Machine-learning estimates, not calculations

estimated r²SCAN+rVV10 predicts that Fm-3m Co2FeAl (110) on top of P-43m Cu3TaSe4 (110) (remark: this method failed a lab check: work of separation) has an ideal work of separation of 1.29 J/m^2. estimated r²SCAN+rVV10 gives Fd-3m Bi2Ru2O7(110) on Fd-3m LuRh2(110) an ideal work of separation of 3.5 J/m^2. estimated r²SCAN+rVV10 gives Cmcm ZrSi2 (021) on top of R-3m KSmS2 (0001) (remark: this method failed a lab check: work of separation) an ideal work of separation of 0.3 J/m^2. estimated r²SCAN+rVV10 gives Pmmn CuTe (001) on top of I-42d CuAlSe2 (101) (remark: this method failed a lab check: work of separation) an ideal work of separation of 0.21 J/m^2. estimated r²SCAN+rVV10 gives Fm-3m HfN(100) on R-3m Ti5Al2C3(0001) an ideal work of separation of 2.61 J/m^2. estimated r²SCAN+rVV10 gives I4/mmm HfH2 (112) on top of Pnma Ir2Si (001) an ideal work of separation of 3.46 J/m^2. estimated r²SCAN+rVV10 predicts that Fm-3m ScS(100) on P-4m2 Si3Ge(110) [diamond structure (100)] (remark: this method failed a lab check: work of separation) has an ideal work of separation of 1.19 J/m^2. estimated r²SCAN+rVV10 predicts that R-3 MgPSe3 (0001) on top of F-43m BP (111)B has an ideal work of separation of 0.32 J/m^2. estimated r²SCAN+rVV10 gives Pm-3n W (110) on top of Im-3m Na (100) an ideal work of separation of 1.35 J/m^2. estimated r²SCAN+rVV10 gives P4/nmm ZrSiSe (001) on top of R-3m HgIn (01-12) an ideal work of separation of 0.53 J/m^2. estimated r²SCAN+rVV10 predicts that Fd-3m YRh2(100) on Pnma GdGaO3(100) (remark: this method failed a lab check: work of separation) has an ideal work of separation of 2.22 J/m^2. estimated r²SCAN+rVV10 predicts that P4/nmm BiOF (001) on top of Pnma Sb2S3 (100) has an ideal work of separation of 0.23 J/m^2.